Approximate values from a learned model for possibly hypothetical materials (not simulated directly)

[ML-r2SCAN] MgRhSi (space group P42/mmc): real part of the dielectric constant at a wavelength of 633 nm = -3.1
[ML-r2SCAN] BaCa12Zn3Cu4P6 (space group No. 25): real part of the dielectric constant at a wavelength of 633 nm = 5.6
[ML-r2SCAN] Ga3V4Sn4 (space group P-42m): real part of the dielectric constant at a wavelength of 633 nm = 12.3
[ML-r2SCAN] Mg6AlZn2 (space group P-62m): real part of the dielectric constant at a wavelength of 633 nm = -33.7
[ML-r2SCAN+rVV10] BaAgS2 (space group P4/mmm): real part of the dielectric constant at a wavelength of 633 nm = 0.5
[ML-r2SCAN] CaSrRh2In4 (space group Amm2): real part of the dielectric constant at a wavelength of 633 nm = -3.9
[ML-r2SCAN] CuNbMoAl (space group F-43m): real part of the dielectric constant at a wavelength of 633 nm = 5.1
[ML-r2SCAN] Sr2Au4In3Bi (space group P-4m2): real part of the dielectric constant at a wavelength of 633 nm = -11.3
[ML-r2SCAN] Sn2PtAgZn (space group P21/m): real part of the dielectric constant at a wavelength of 633 nm = -10.6
[ML-r2SCAN] YLa2Ru (space group No. 160): real part of the dielectric constant at a wavelength of 633 nm = 1.4
[ML-r2SCAN+rVV10] CaZn (space group No. 194): real part of the dielectric constant at a wavelength of 633 nm = -12.6
[ML-r2SCAN] PdAgAl2 (space group No. 225): real part of the dielectric constant at a wavelength of 633 nm = 5.1
[ML-r2SCAN] La8Cu2Zn (space group No. 12): real part of the dielectric constant at a wavelength of 633 nm = -13.2
[ML-r2SCAN] MnPd6Ir (space group No. 123): real part of the dielectric constant at a wavelength of 633 nm = -14.4
[ML-r2SCAN] Zr8Pt3Ag (space group No. 123): real part of the dielectric constant at a wavelength of 633 nm = -2.0
[ML-r2SCAN] YAu2C (space group No. 62): real part of the dielectric constant at a wavelength of 633 nm = 1.7
[ML-r2SCAN] Pr3Ni5Pt22 (space group No. 6): real part of the dielectric constant at a wavelength of 633 nm = -9.2
[ML-r2SCAN] La8Zn21P3Pd8 (space group No. 65): real part of the dielectric constant at a wavelength of 633 nm = -3.5
[ML-r2SCAN] Ba2SiIrO6 (space group Fm-3m): real part of the dielectric constant at a wavelength of 633 nm = 6.0
[ML-r2SCAN] Mg2RhGa (space group No. 194): real part of the dielectric constant at a wavelength of 633 nm = -2.3
[ML-r2SCAN] Ca2AgGe3 (space group No. 70): real part of the dielectric constant at a wavelength of 633 nm = 12.7
[ML-r2SCAN] Zr3AuPd2 (space group No. 123): real part of the dielectric constant at a wavelength of 633 nm = -9.8
[ML-r2SCAN] LaPdIn6 (space group No. 123): real part of the dielectric constant at a wavelength of 633 nm = -3.4
[ML-r2SCAN] SrPd3P (space group No. 99): real part of the dielectric constant at a wavelength of 633 nm = 0.1